Estimated by a model fitted to DFT

When PdSi (011) (Pnma) covered by Pt₂Si₃ (0001) (P6₃/mmc) is calculated with surrogate r2SCAN+rVV10, the work of separation is 2.43 J/m².